These calculated values have been blurred a little, so none is exact.

The short answer is that the approximate HSE06 pairing energy for neutral pair from neutral constituents (positive means attraction) for a Cl-on-O substitution neighboring a Fe-on-Ga substitution in β-Ga₂O₃ is 1.6 eV.
Our approximate r²SCAN estimate of the segregation energy relative to bulk germanium for Pb in place of Ge or Si at the interface of Si0.5Ge0.5 on Ge(001) (0.78×10¹⁴ per cm²) (remark: the alloy is an ordered stand-in) is -0.01 eV.
In approximate r²SCAN, the segregation energy relative to bulk silicon associated with the Si₀.₅Ge₀.₅/Si(110) heterojunction with Li incorporated interstitially at the interface (0.6×10¹⁴ cm⁻²) (remark: the alloy is an ordered stand-in) is -0.15 eV.
In the case of a F-on-N substitution neighboring a F-on-N substitution in wurtzite GaN (P6₃mc, #186), the pairing energy for neutral pair from neutral constituents (positive means attraction) from approximate HSE06 is about 1.3 eV.
For S on O's site next to interstitial O in alpha-quartz SiO2 (P3221), approximate HSE06 gives the pairing energy for S_O⁰ + Oᵢ⁰ ⇌ (S_O–Oᵢ)⁰ (positive means attraction) as about 2.31 eV.
When interstitial La diffusion in wurtzite GaN (charge state +3) (remark: In r2SCAN a form with the displaced host atom further from the guest, or the host further rearranged, lies up to 0.8 eV below the lowest compact form) is treated with approximate r²SCAN, the upper limit of the migration energy for three-dimensional diffusion is 1.50 eV.
The approximate r²SCAN value of the acceptor level (-/0) above E_v for a substitutional Be atom neighboring a substitutional Mg atom in diamond (C) is 1.7 eV.
Our approximate HSE06 estimate of the metastable donor level (0/+) below E_c for a Zr-on-Y substitution neighboring a Zr-on-Y substitution in C-type Y₂O₃ is about 1.03 eV.
In the case of the tetragonal AgYTe₂ (101)/tetragonal BaMoO₄ (101) heterointerface, the VBO (film − the substrate) from approximate r2SCAN+rVV10 with HSE06 band edges is 2.87 eV.
